* film of CaCN2(01-12) (R-3m) on TeO2(100) (P41212): ML-r2SCAN+rVV10 (remark: this method failed a lab check) work of separation 0.6 J m⁻²